Machine-learning estimates, not calculations

| Formula | Functional | Remark | W_sep [J/m2] |
|---|---|---|---|
| hexagonal Ti₂AlC (0001) grown on C15 PrMg₂ (100) | surrogate r2SCAN+rVV10 | - | 2.7 |
| pyrochlore bismuth ruthenate (111) grown on hexagonal indium nitride (0001)B | surrogate r2SCAN+rVV10 | this method failed a lab check: work of separation | 2.4 |
| Y(0001) on TiO2(001) (brookite structure) | surrogate r2SCAN+rVV10 | this method failed a lab check: a work of adhesion's change between two substrates | 2.8 |
| zinc-blende zinc telluride (110) grown on orthorhombic ruthenium diantimonide (010) | surrogate r2SCAN+rVV10 | - | 1 |
| C2/c Cu6Sn5(001) on Pnma Co2Si(100) | surrogate r2SCAN+rVV10 | - | 3.4 |
| hexagonal zirconium (10-11) grown on cubic cesium auride (110) | surrogate r2SCAN+rVV10 | this method failed a lab check: work of separation | 1.7 |
| iridium (001)/scheelite-type calcium molybdate (001) stack | surrogate r2SCAN+rVV10 | this method failed a lab check: a work of adhesion's change between two substrates | 1.2 |
| trigonal Co₂AlSi₂ (11-20) grown on monoclinic HgCdO₂ (100) | surrogate r2SCAN+rVV10 | this method failed a lab check: work of separation | 2 |
| trigonal IrGe₄ (10-10) grown on hexagonal magnesium (10-10) | surrogate r2SCAN+rVV10 | - | 1.7 |
| α-Al (111) grown on β′-TaRu (101) | surrogate r2SCAN+rVV10 | - | 3.5 |
| P63/mmc MnAs(10-10) on Pm-3m TiRu(110) | surrogate r2SCAN+rVV10 | - | 2.8 |
| cubic zinc sulfide (100) grown on tetragonal barium tungstate (001) | surrogate r2SCAN+rVV10 | - | 0.8 |
| cubic thorium mononitride (100) grown on orthorhombic hafnium disilicide (010) | surrogate r2SCAN+rVV10 | - | 3.9 |
| tetragonal tungsten disilicide (110) grown on trigonal AgScSe₂ (10-12) | surrogate r2SCAN+rVV10 | this method failed a lab check: work of separation | 1.6 |
| body-centered tetragonal indium (001) grown on cubic titanium carbide (100) | surrogate r2SCAN+rVV10 | - | 1.6 |
| hexagonal tungsten mononitride (0001) grown on cubic thorium mononitride (100) | surrogate r2SCAN+rVV10 | - | 4.8 |
| Pm-3m PrB6(111) on P-3m1 CaCd2As2(0001) | surrogate r2SCAN+rVV10 | this method failed a lab check: work of separation | 0.8 |
| hexagonal tantalum diboride (10-11) grown on orthorhombic AuSn₄ (001) | surrogate r2SCAN+rVV10 | - | 1.2 |
| F-43m HfPdSn(100) on Imma SiB3(100) | surrogate r2SCAN+rVV10 | - | 3.3 |
| rhombohedral MgAl₂Se₄ (0001) grown on cubic gallium arsenide (100) | surrogate r2SCAN+rVV10 | - | 0.2 |
| fcc cobalt (111) grown on trigonal magnesium bromide (0001) | surrogate r2SCAN+rVV10 | this method failed a lab check: work of separation | 0.3 |
| hexagonal magnesium (10-11) grown on tetragonal strontium disulfide (001) | surrogate r2SCAN+rVV10 | this method failed a lab check: work of separation | 2.1 |
| antiperovskite Sr₃BiN (110) grown on C-type gadolinium oxide (110) | surrogate r2SCAN+rVV10 | - | 1.5 |
| Imm2 SrSi6N8(100) on Fm-3m PbTe(100) | surrogate r2SCAN+rVV10 | - | 1 |